Formula, Symmetry, Method, Result
Ta2LaCsO7, "P4/mmm, #123", ML-DFT (r2SCAN), strongest infrared line's intensity 3996 km/mol
V5TlSb3, P63/mcm, ML-DFT (r2SCAN), vibrational free energy (600 K) -162 meV/atom